Properties predicted by machine learning for possibly hypothetical materials

crystal, space group, theory, result
ZrNBr, P-31m, ML-r2SCAN+rVV10 shifted to the HSE06 gap, long-wavelength birefringence 0.149
BaMg₉Zn₂, "I4₁/amd, no. 141", ML-DFT (r2SCAN), bulk modulus under hydrostatic loading 38 GPa
Cs₃KSr₂Sn₂Sb₄, "P3m1, no. 156", ML-r2SCAN+rVV10, energy separation between the two highest valence bands 0.340 eV
"Fm-3m K2Se(110) on C2221 Y3TaO7(110), fit 2", -, ML-r2SCAN+rVV10, interface dipole -1.00 eV
La3Fe2Al7, R-3m, ML-DFT (r2SCAN), ε′(633 nm) -0.3
Zn₄TeS₃, "P-42₁m, no. 113", ML-r2SCAN+rVV10 and r2SCAN, maximum longitudinal piezoelectric modulus e 0.06 C m⁻²
CaPd₄CuNi₂, "R-3m, no. 166", ML-DFT (r2SCAN), interband part of Im ε(ω) at a photon energy of 5 eV 5.32
Ag₂SiTe₂S, "Cmc2₁, no. 36", ML-r2SCAN+rVV10, stiffness coefficient c13 38 GPa